A fitted model's guesses for possibly hypothetical materials (not simulated directly):

Ga2Rh4TaMg (P4/mmm, No. 123) / ML-DFT (r2SCAN) / resistivity times mean free path along best axis: 15 ×10⁻¹⁶ Ω m²